Estimates, from a fitted model

Each compound, then its ML-estimated elastic constant C33 [GPa]
SrBrCl, 56
Be2AgTe4, 73
calcium diboride (CaB2), 198
strontium nitride (Sr3N2), 96
Ba0.2Ca0.8IF, 21.8
Ba3CaZn2W3O15, 171
IrO6SmSr3, 229
CdBrF, 42.2
Mg0.0473Sr0.0158Hf0.063Al0.874N [No. 186], 325